Neural-network predictions for materials that may not exist:

- TaHgAl (#107): ML-r²SCAN imaginary part of the interband dielectric function at 0.5 eV 32
- YGaSn (#109): ML-r²SCAN imaginary part of the interband dielectric function at 0.5 eV 73